Estimates, from a fitted model

For each compound: ML-estimated enthalpy of formation [eV/atom]; ML-estimated bulk modulus K [GPa]; ML-estimated volume per atom [Å³]; ML-estimated highest optical phonon frequency [meV]
MnPb2O5 | -1.44 100 13.3 86
YFe2Ni7 | -0.24 155 12.9 38
CrSeS5 | -0.33 17.8 23 62
NdCo0.92Fe0.08O2.985 | -2.59 171 10.8 82
CoV | -0.18 199 12.2 29
LaMn | -0.01 39.9 26 21
Pd2C | 0.10 172 12.3 92
B7S10 | -0.48 13.7 20 130
Ca8P7O22 | -3.07 77 13.1 140
MnH2TeO5 | -1.39 69 10.5 260
FCl | -0.50 7.7 20 80
NiB3Mo3 | -0.50 309 10.3 85
Zn9Ge6N14 | -0.36 177 11.5 98